{"compound": "monoclinic AuNiLa₃", "space_group": "C2/m, #12", "method": "ML-r2SCAN meta-GGA", "ΔHf [eV per atom]": -0.43}
{"compound": "cubic Fe", "space_group": "Pm3̄n, #223", "system": "gold dissolved at low concentration", "method": "ML-r2SCAN meta-GGA", "enthalpy of solution from the pure element [eV]": 0.80}
{"compound": "cubic HfCa₆O₈(111) slab", "space_group": "Fm3̄m, #225", "method": "ML-r2SCAN meta-GGA", "VBM depth below vacuum [eV]": 3.45}
{"compound": "Nb2Fe3Se8", "space_group": "Pbam", "method": "ML-r2SCAN meta-GGA", "remark": "without LO-TO splitting", "top zone-centre optical mode [1/cm]": 296}
{"compound": "K2CdGeSe4", "space_group": "I-42m", "method": "ML-r2SCAN meta-GGA", "shear elastic modulus [GPa]": 14.4}
{"compound": "Cmcm ZrSi2(010) on Fd-3m Ge(100), fit 2", "method": "ML-r2SCAN+rVV10", "remark": "this method failed a lab check", "interfacial work of separation [J/m²]": 2.30}
{"compound": "tetragonal In₅ZnMgSi₂As₇P₂", "space_group": "I4̄, #82", "method": "ML-r2SCAN meta-GGA", "remark": "without LO-TO splitting", "top zone-centre optical mode [1/cm]": 424}
{"compound": "orthorhombic BeCdSe₂", "space_group": "Pmc2₁, #26", "method": "ML-r2SCAN+D4", "ΔHf [eV per atom]": -0.79}
{"compound": "YHf4N6", "space_group": "C2/m", "system": "(10-1) surface", "method": "an ML model of the study of adsorption in HSE06+D4 (starting from r2SCAN's structures)", "chlorine adsorption energy E_ads at the HSE06-D4 level [eV]": -2.33}
{"compound": "K3Ba3Si2P15", "space_group": "C2/c", "method": "ML-r2SCAN+rVV10", "B0 [GPa]": 32.0}
{"compound": "orthorhombic IrNa₂N(041) slab", "space_group": "Cmcm, #63", "method": "ML-DFT (PBEsol)", "surface energy γ [J/m²]": 0.54}
{"compound": "EuNb2F11", "space_group": "Ibam", "method": "ML-HSE06 hybrid DFT", "predicted bandgap energy [eV]": 0.31}
{"compound": "orthorhombic ordered In₀.₇₅Ga₀.₂₅S", "space_group": "Amm2, #38", "system": "for T = 300 K", "method": "ML-r2SCAN meta-GGA", "lattice thermal conductivity without isotope scattering [W/(m·K)]": 4.4}
{"compound": "tetragonal In₆BeSiSe₈", "space_group": "I4̄2d, #122", "system": "carriers: holes", "method": "ML-HSE06 with spin-orbit coupling where it matters, averaged at 300 K, over all directions", "⟨mh*⟩ (HSE06) [m_e]": 1.06}
{"compound": "rhombohedral Be₃Te₁₂Mo₁₄Se₂₁", "space_group": "R32, #155", "method": "ML-r2SCAN+rVV10", "effective mass of electrons [m_e]": 1.14}
{"compound": "Al2AsP", "space_group": "Pmc21", "method": "ML-r2SCAN meta-GGA", "static dielectric constant": 10.0}